Ac2SiBr2 (P-3m1), (10-10) surface; ML-r²SCAN+rVV10; surface energy 0.53 J/m2
Na5Co2Tl5 (C2/m), (201) surface plane; ML-r2SCAN; surface energy 0.36 J/m2
ScZr2Ga (I4/mmm), (001) surface plane; ML-r²SCAN+rVV10; surface energy 1.76 J/m2
SrPdPtP (Imm2), (100) surface plane; ML-PBEsol; surface energy 1.09 J/m2
Pt3Mg5 (Fdd2), (113) surface; ML-r²SCAN+rVV10; surface energy 1.39 J/m2
NaUTiO5 (C2/c), (11-1) surface plane; ML-r²SCAN+rVV10; surface energy 0.96 J/m2
CaMgAu4O8 (I-4), (310) surface plane; ML-r2SCAN; surface energy 1.27 J/m2
PaAl4Cr6Hg8Pd2 (P4/mmm), (100) surface plane; ML-PBEsol; surface energy 1.08 J/m2